ML estimates for real and hypothetical materials (not calculations).

ML-r²SCAN+rVV10 run on amorphous Te44Se43Ge13 (remark: a learned potential made the glass) finished: Young's modulus of elasticity = 16.5 GPa
ML-r2SCAN run on amorphous Ni59B41 (remark: a learned potential made the glass; the modulus is about 15% above a fully relaxed glass's) finished: Young's modulus of elasticity = 173 GPa
ML-r²SCAN+rVV10 run on amorphous Al2O3-doped WO3 (2 mol% Al2O3) (remark: a learned potential made the glass) finished: Young's modulus of elasticity = 38.4 GPa
ML-r²SCAN+rVV10 run on amorphous B2O3-SiO2 (molar ratio 46:54) (remark: a learned potential made the glass) finished: Young's modulus of elasticity = 33.9 GPa
ML-r²SCAN+rVV10 run on amorphous Al2O3-Ta2O5 (molar ratio 67:33) (remark: a learned potential made the glass) finished: Young's modulus of elasticity = 130 GPa
ML-r²SCAN+rVV10 run on amorphous SiO2-TeO2-GeO2 (27 mol% TeO2 and 13 mol% GeO2, balance SiO2) (remark: a learned potential made the glass) finished: Young's modulus of elasticity = 55 GPa
ML-r²SCAN+rVV10 run on amorphous In2O3-HfO2-SiO2-Ga2O3 (15.9 mol% HfO2, 7.1 mol% SiO2 and 2.7 mol% Ga2O3, balance In2O3) (remark: a learned potential made the glass) finished: Young's modulus of elasticity = 110 GPa
ML-r²SCAN+rVV10 run on amorphous Sb74Lu26 oxide (remark: a learned potential made the glass) finished: Young's modulus of elasticity = 88 GPa
ML-r²SCAN+rVV10 run on amorphous TiO2-ZrO2-Ta2O5 (molar ratio 45.1:39.3:15.6) (remark: a learned potential made the glass) finished: Young's modulus of elasticity = 117 GPa
ML-r²SCAN+rVV10 run on amorphous La0.56Ge0.44O0.62N0.73 (remark: a learned potential made the glass) finished: Young's modulus of elasticity = 83 GPa
ML-r²SCAN+rVV10 run on amorphous Se42Ge7Te51 (remark: a learned potential made the glass) finished: Young's modulus of elasticity = 16.9 GPa
ML-r²SCAN+rVV10 run on amorphous B79Si21 (ρ = 2.605 g/cm³) (remark: a learned potential made the glass) finished: Young's modulus of elasticity = 280 GPa